compound	space group	system	method	isotropic part of the surface stress tensor (positive for tension) [N/m]
CaAs2Rh	Pnma	(011)-oriented surface	ML-r²SCAN	0.59
GePd2F5	C2/m	(20-1) surface	ML-r²SCAN+rVV10	0.25